Estimates, from a fitted model

Table. ML-estimated electrical resistivity [μΩ cm].
CaAlIr intermetallic is 45.5
Sc6PtSe2 is 181
lithium copper germanide (Li<sub>2</sub>CuGe) is 10.6
Au1 Ge1 Mg1 is 17.5
Co<sub>2</sub>FeCd intermetallic is 20.1
As2 Ba1 Co2 P2 Tb2 is 120
Ga<sub>9</sub>Fe<sub>2</sub>Ag intermetallic is 139
Ge4 Pd2 S1 is 94